ML-r2SCAN, against HSE06's band edges predicts that a substitutional Ge impurity at the Nd site in Mo₄Nd₂O₁₅ [P1̄] (remark: 4f levels left out) has a deepest defect level measured from the nearest band edge of 1.9 eV.